Estimates, from a fitted model

# ML-estimated coefficient of thermal conductivity [W m⁻¹ K⁻¹]; ML-estimated bulk modulus [GPa]; ML-estimated enthalpy of formation [eV/atom]; ML-estimated modulus of rigidity [GPa]; ML-estimated melting point [K]
Gd1.2Lu0.8Hf2O7: 1.48, 170, -3.82, 94, 2547
Na2Ti2Ge2O9: 2.74, 100, -2.55, 51, 1377
Ga₃BC₃: 10.3, 130, 0.09, 87, 1417
MgAs: 2.34, 54, -0.59, 31.1, 1315
LiNdMo₂O₈: 2.50, 80, -2.54, 31.9, 1396
Na0.05Rb1.95Fe4H4O9: 3.40, 61, -1.57, 28.9, 1050
ZrCoP: 9.6, 190, -1.19, 115, 2137
P6₃/m Na₁.₇₆₄Cu₀.₀₃₆Mo₆Se₆: 2.86, 40, -0.68, 20.6, 1247
Mo₀.₃₉Nb₀.₆₁Se₂: 4.91, 51, -0.88, 28.5, 1483
La₂EuPW₂O₁₃: 2.42, 130, -3.07, 48.8, 1793
Mg₁.₈SiCo₀.₂: 6.5, 66, -0.22, 42.6, 1210
Cu₃IrO₂(PO₄)₂: 3.24, 80, -1.58, 42.0, 1261
DyCoSb: 2.23, 100, -0.75, 51, 1703
Cd₆Sm₄B₄Au₂O₂₁: 1.85, 130, -2.30, 43.0, 1572
TlZnP₃S₆: 1.00, 21, -0.40, 12.0, 753
RbLi₅Te₃: 1.99, 22, -1.20, 14.7, 1182
Sc₃Al₅O₁₂: 10.8, 200, -3.64, 115, 2241
I4/mcm KTlBr2: 0.53, 15, -1.41, 7.5, 726
GaBiS₂O: 1.59, 54, -0.98, 26.9, 1119
K₃Y₂B₃O₉: 2.73, 67, -3.00, 34.4, 1561
Cu₇AsSe₆: 0.84, 65, -0.17, 22.9, 1032
RbBi(WS₄)₂: 0.91, 24, -0.61, 12.4, 1049
AuSCl₇: 0.93, 9, -0.33, 4.25, 283
NbAg₃Se₀.₁S₃.₉: 0.88, 26, -0.52, 12.0, 1144
CaBe₂Sb₂: 7.3, 57, -0.43, 32.1, 1476
TaBa3CN5: 1.70, 69, -1.12, 27.7, 1681
NaGaS₂: 3.50, 36, -1.18, 14.7, 1167
CoGeSe₃: 3.72, 35, -0.38, 20.1, 1043
FeMgMnNiO₁₂Ti₄: 2.65, 180, -2.78, 77, 1671
Ti0.7Mo0.3S2: 5.3, 52, -1.25, 30.0, 1451
Zn₂Te₂Mo₃O₁₂: 1.69, 38, -1.71, 20.9, 1004
CsNa₂F₃: 1.80, 36, -2.94, 19.2, 1020